Surrogate-model predictions

ML-estimated r²SCAN+rVV10 run on cubic YPt3 (110)/double perovskite Ca3WO6 (10-1) interface (remark: this method failed a lab check: work of separation) finished: work of separation W_sep = 1.83 J/m²
ML-estimated r²SCAN+rVV10 run on cubic CoAl (100)/orthorhombic SrHfO3 (010) interface (remark: this method failed a lab check: work of separation) finished: work of separation W_sep = 3.51 J/m²
ML-estimated r²SCAN+rVV10 run on Ir (001)–quartz-type GeO2 (0001) interface (remark: this method failed a lab check: a work of adhesion's change between two substrates) finished: work of separation W_sep = 0.52 J/m²
ML-estimated r²SCAN+rVV10 run on fcc Al (111)/orthorhombic TiSi (210) interface finished: work of separation W_sep = 2.08 J/m²
ML-estimated r²SCAN+rVV10 run on tetragonal Ta3B2 (100)/monoclinic TaON (11-1) interface (remark: this method failed a lab check: work of separation) finished: work of separation W_sep = 3.58 J/m²
ML-estimated r²SCAN+rVV10 run on CrB-type NiB (010)/chalcopyrite MgGeP2 (101) interface (remark: this method failed a lab check: work of separation) finished: work of separation W_sep = 1.47 J/m²
ML-estimated r²SCAN+rVV10 run on orthorhombic Y3TaO7 (010)/spinel MgSc2S4 (100) interface finished: work of separation W_sep = 1.71 J/m²
ML-estimated r²SCAN+rVV10 run on orthorhombic antiperovskite Sr3SiO (010)/orthorhombic LiC (011) interface finished: work of separation W_sep = 0.82 J/m²
ML-estimated r²SCAN+rVV10 run on 4H SiC(0001)B on P63/mmc WS2(0001) finished: work of separation W_sep = 0.57 J/m²
ML-estimated r²SCAN+rVV10 run on bcc V (110)/post-perovskite CaPtO3 (001) interface (remark: this method failed a lab check: work of separation) finished: work of separation W_sep = 4.99 J/m²
ML-estimated r²SCAN+rVV10 run on cubic CdS (110)/InSe (0001) (P6_3/mmc) interface finished: work of separation W_sep = 0.22 J/m²
ML-estimated r²SCAN+rVV10 run on P-421c Pd4Se(110) on P63/mmc Ta2GaC(0001) finished: work of separation W_sep = 5.06 J/m²
ML-estimated r²SCAN+rVV10 run on P4/mbm Hf3Si2(111) on P6322 Ni3N(0001) finished: work of separation W_sep = 4.56 J/m²
ML-estimated r²SCAN+rVV10 run on monoclinic Ti8Se3 (20-1)/CaCu5-type ThIr5 (10-10) interface finished: work of separation W_sep = 5.69 J/m²
ML-estimated r²SCAN+rVV10 run on Al (001)–corundum-type In2O3 (01−12) interface (remark: this method failed a lab check: a work of adhesion's change between two substrates) finished: work of separation W_sep = 2.3 J/m²
ML-estimated r²SCAN+rVV10 run on rhombohedral NaInSe2 (10-14)/cubic BaSnO3 (100) interface finished: work of separation W_sep = 1.28 J/m²
ML-estimated r²SCAN+rVV10 run on cubic RbF (100)/fluorite CaF2 (111) interface finished: work of separation W_sep = 0.26 J/m²
ML-estimated r²SCAN+rVV10 run on cubic GaP (111)A/rhombohedral Ca2AsI (0001) interface finished: work of separation W_sep = 0.6 J/m²
ML-estimated r²SCAN+rVV10 run on Ca (001)–WO2 (100) interface (remark: this method has passed no lab check, and failed one on pairs that react) finished: work of separation W_sep = 2.15 J/m²
ML-estimated r²SCAN+rVV10 run on Ti (0001)–TiAl-terminated Ti3AlN (111) interface (remark: this method has passed no lab check, and failed one on pairs that react) finished: work of separation W_sep = 4.35 J/m²
ML-estimated r²SCAN+rVV10 run on orthorhombic SrHfO3 (101)/orthorhombic Sr3Sn2O7 (100) interface finished: work of separation W_sep = 2.83 J/m²
ML-estimated r²SCAN+rVV10 run on MAX-phase Ti2AlN (0001)/ferroelectric orthorhombic ZrO2 (100) interface (remark: this method failed a lab check: work of separation) finished: work of separation W_sep = 3.2 J/m²
ML-estimated r²SCAN+rVV10 run on orthorhombic MgTi2O5 (110)/cubic BaTe (100) interface finished: work of separation W_sep = 0.82 J/m²
ML-estimated r²SCAN+rVV10 run on Cd (0001)–TiO2-terminated SrTiO3 (001) interface (remark: this method failed a lab check: a work of adhesion's change between two substrates) finished: work of separation W_sep = 0.69 J/m²
ML-estimated r²SCAN+rVV10 run on fcc Al (100)/orthorhombic Cu3Sn (100) interface finished: work of separation W_sep = 2.07 J/m²
ML-estimated r²SCAN+rVV10 run on P6/mmm LaCu2(10-11) on Pnma IrSi(010) finished: work of separation W_sep = 3.09 J/m²
ML-estimated r²SCAN+rVV10 run on I4/mmm TiGa3(101) on P3221 SiO2(10-10) (remark: this method failed a lab check: work of separation) finished: work of separation W_sep = 2.61 J/m²
ML-estimated r²SCAN+rVV10 run on fluorite ThO2 (111)/monoclinic LaNbO4 (22-1) interface finished: work of separation W_sep = 1.74 J/m²
ML-estimated r²SCAN+rVV10 run on P-3m1 BaMg2Bi2(10-11) on F-43m LiZnN(110) finished: work of separation W_sep = 1.09 J/m²
ML-estimated r²SCAN+rVV10 run on tetragonal CuAlSe2 (110)/orthorhombic SrHfO3 (001) interface finished: work of separation W_sep = 1.61 J/m²
ML-estimated r²SCAN+rVV10 run on rock-salt NaH (100)/pyrochlore La2Sn2O7 (100) interface finished: work of separation W_sep = 1.36 J/m²
ML-estimated r²SCAN+rVV10 run on Heusler Co2FeSi (111)/orthorhombic Zr3AlN (001) interface finished: work of separation W_sep = 4.26 J/m²